crystal & space group & case & functional & remark & result \\
\hline
a-Al2O3 covered by Ba3Ni & - & - & ML-r²SCAN & a learned potential made the glass; this method failed a lab check & EWF 3.23 eV \\
F-43m CdSe(110) on P2/c ScTaO4(110), fit 2 & - & - & ML-r2SCAN+rVV10 with HSE06 band edges & - & valence band discontinuity ΔEv (positive if higher in CdSe) 2.33 eV \\
Si8Ta53Zr39 metallic glass & - & - & ML-r²SCAN & a learned potential made the glass & formation energy 0.04 eV per atom \\
Ca6 O1 P3 & Cmc21 & - & ML-GGA-PBEsol & - & electron-phonon resistivity at 300 K 89 μΩ-cm \\
Ti7Cr & R-3m & (31-42) surface & ML-r²SCAN & - & E_surf 1.99 J/m² \\
Fr2K2Si7GeAs12 & P-1 & temperature: 300 & ML-r²SCAN & - & average lattice thermal conductivity κL at 300 K without isotope scattering (Boltzmann transport equation, r2SCAN) 0.66 W/mK \\
In5BiSe & P3m1 & - & ML-r2SCAN+rVV10 & - & plasma frequency 4.60 eV \\
In6 O14 Sr5 & P21/c & Tm at the In position (Tm_{In}) & an ML model of the study of a defect (r2SCAN, against HSE06's band edges, with one trapped carrier's self-interaction removed) & further charges may be stable & defect formation energy at mid-gap under the most favorable growth conditions 0.16 eV \\